Calculated results with some random noise added

Within approximate HSE06, the S_P-H_i complex in zinc-blende InP is found to have a binding energy (positive if they attract) (Fermi level at mid-gap) of -0.41 eV.
Within approximate HSE06, a Zn_Al substitution paired with substitutional Zn on the Al sublattice in wurtzite AlN is found to have a reaction energy gain for Zn_Al(-1) + Zn_Al(0) → Zn_Al–Zn_Al(-1) of 0.18 eV.
Within approximate HSE06, interstitial gallium beside an indium atom occupying a gallium site in β-Ga2O3 (C2/m) is found to have a binding energy (attraction positive) for In_Ga(0) + Ga_i(+3) → In_Ga–Ga_i(+3) of -0.04 eV.
Ta substituting for Hf in the first coordination shell of substitutional Ca on the Hf site in monoclinic HfO2 was studied in approximate HSE06 (remark: the host may rearrange around Ca_Hf(0)), where its binding energy, neutral complex from neutral partners equals 4.03 eV.
Within approximate HSE06, W substituting for Hf beside a Ga_Hf substitution in HfZrO4 (Pc) (an ordered alloy) (remark: a level of Ga_Hf–W_Hf may be missing) is found to have an energy released by the reaction Ga_Hf(-1) + W_Hf(0) → Ga_Hf–W_Hf(-1) of 0.34 eV.
A complex of N on the O site and Si at a Hf site in hafnon, HfSiO4 was studied in approximate HSE06, where its complex binding energy, N_O(+1) + Si_Hf(0) → N_O–Si_Hf(+1) equals 1.6 eV.
Within approximate HSE06, the 1NN complex of substitutional Ga on the In site with Al occupying one In site in bixbyite In2O3 is found to have a binding energy (positive if they attract) (Fermi level at the conduction band's bottom) of -0.11 eV.
The Ge_Al-Zn_Al pair in α-Al2O3 was studied in approximate HSE06, where its binding energy of the complex formed via Ge_Al(+1) + Zn_Al(0) → Ge_Al–Zn_Al(+1) equals 0.32 eV.